Estimates only: a machine-learned model predicted what each named method would give, and no value below is a calculation or measurement. Some random noise has been added.

Within the estimated HSE06 approximation, the binding energy of the complex (energy cost of separating the pair) for neutral pair from neutral constituents for the O-Be pair (OAs–BeAl) in AlAs takes the value 2.25 eV.
At the estimated HSE06 level, the E$_{b}$ (neutral defects, energy cost of separating the pair) for a copper–gold defect pair (Cu$_{W}$–Au$_{W}$) in 2H-WS$_{2}$ (P6$_{3}$/mmc) is about 1.2 eV.
Our estimated HSE06 estimate of the pairing energy for neutral defects (isolated defects minus complex) for a substitutional Si impurity at the O site paired with a substitutional Te impurity at the O site in C-type Sc2O3 is 0.6 eV.
Estimated HSE06 binding energy E_b (neutral defects, positive means attraction) for a Nb atom occupying a Ga lattice site neighboring a Ga vacancy (Nb_Ga–V_Ga) in wurtzite gallium nitride (P63mc): about 3.39 eV.
In the case of one ruthenium atom in an interstitial position where Mo3Si meets Si(110) (remark: an idealized interface), the segregation energy (negative when the best interface site is more stable than a site inside the semiconductor) from estimated r²SCAN is -2.5 eV.
This section concerns the nickel interstitial bound to a vacant site bordered by four Te in substitutional positions in diamond-cubic Ge (Fd-3m), whose interstitial binding energy (relative to the existing neutral cluster and a distant neutral interstitial, positive if bound) in estimated HSE06 is 1.11 eV.
Checked the estimated r²SCAN relaxed work of separation (impurity left on the energetically preferred surface) for Ir(001) bonded to CaF2(111) with fluorine at 1/2 monolayer coverage in between (remark: not checked against measurements) and got 0.4 J/m2.
If estimated HSE06 is used for the W interstitial adjacent to vanadium at the Ge position in zinc-blende SiGe (alloy in an ordered configuration), the resulting binding energy (positive if they attract) (between neutral defects) is 1.6 eV.
Entry for an interstitial oxygen atom placed at the SnO2-on-Si(001) interface (remark: an idealized interface; a learned potential made the glass): estimated r²SCAN segregation energy (final minus initial energy as the dopant leaves the semiconductor interior for the best interface site) = -1.3 eV.
The pair binding energy for neutral defects (positive = bound) obtained with estimated HSE06 for the (N_O + N_O) complex in α-tin monoxide (P4/nmm, #129) is 0.1 eV.
The estimated r²SCAN+rVV10 result for the relaxed separation work (lower of the values for leaving the impurity on the film or on the substrate) of the interface between Sn(100) and MoB(110) containing 5.4 atoms/nm² of chlorine (remark: this method has passed no lab check, and failed one on pairs that react) is 0.9 J/m2.
For a system consisting of the Sn(100)/LiTaO3(10-10) boundary decorated with 2.8e14 magnesium atoms per square centimetre (remark: not checked against measurements), the estimated r²SCAN work of separation (relaxed, with the impurity staying on whichever surface gives the lower energy) is about 0.7 J/m2.
If estimated HSE06 is used for the copper–calcium complex (Cu_Al–Ca_Al) in aluminium arsenide, the resulting binding energy (positive if they attract) (between neutral defects) is 0.7 eV.
What does estimated HSE06 give for the complex binding energy (energy cost of separating the pair) for neutral defects of Mo at an interstitial site paired with Cu at the Si position in zircon-type HfSiO4? 7.82 eV.
Turning to a layer of W(110) on a substrate of LaScO3(100) with 1.2e15 atoms/cm² of carbon sandwiched between them (remark: this method failed a lab check: a work of adhesion's change between two substrates), the estimated r²SCAN+rVV10 work of separation after relaxation amounts to 1.4 J/m2.
Result for sodium at an interstitial site held at the vacancy-dopant cluster PV in diamond-cubic Ge (Fd-3m), estimated HSE06 level, incremental binding energy (separate cluster and interstitial minus the combined complex, all neutral): about 1.8 eV.
The predicted dopant segregation energy (positive if the dopant prefers the semiconductor interior to every interface site) for an extra boron atom between lattice sites placed at the Zr5Si3-on-Si(111) interface (remark: an idealized interface), using estimated r²SCAN, is -5.6 eV.
